Hf<sub>5</sub>Al<sub>11</sub> intermetallic (space group C2/m) by ML-r²SCAN, quasi-harmonic to first order → mean linear thermal expansion at 300 K by r2SCAN 9.5 10⁻⁶/K
Ni<sub>5</sub>Fe<sub>3</sub>C<sub>3</sub>Se<sub>3</sub>O<sub>19</sub> (space group R3) by ML-r²SCAN+U → predicted band gap 2.15 eV
CrCuSbSeS3 (space group Pm), at 300 K by ML-DFT (r2SCAN) → isotopically pure lattice thermal conductivity 3.5 W/(m K)
KVTa<sub>2</sub>O<sub>8</sub> (space group C2/m), (100) facet by ML-r²SCAN+U → surface energy 0.43 J/m²
zirconium antimonide (Zr<sub>3</sub>Sb<sub>4</sub>) (space group I-43d), (110) facet by ML-r²SCAN+rVV10 → work function 4.44 eV
Ru2TaSb (space group I4/mmm), (101) surface by ML-DFT (r2SCAN) → surface energy 1.31 J/m²
Pt(111)/SrMoO<sub>4</sub>(112) interface by ML-r²SCAN+rVV10 with HSE06 band edges → electron barrier 1.92 eV
barium calcium chromium oxide (BaCaCr<sub>2</sub>O<sub>8</sub>) (space group P-1) by ML-DFT (r2SCAN) (remark: without LO-TO splitting) → highest zone-center phonon 973 cm⁻¹